Surrogate-model predictions

ML-predicted r²SCAN+rVV10 run on V6Si5(011)/LaRh2(110) interface finished: work of separation W_sep = 3.73 J/m^2
ML-predicted r²SCAN+rVV10 run on ZrTe2(0001)/Pt3Te4(0001) interface finished: work of separation W_sep = 0.45 J/m^2
ML-predicted r²SCAN+rVV10 run on Nb3Au(110)/AuSn(10-11) interface finished: work of separation W_sep = 3.22 J/m^2
ML-predicted r²SCAN+rVV10 run on Fe(110)/Ca(111) interface finished: work of separation W_sep = 2.58 J/m^2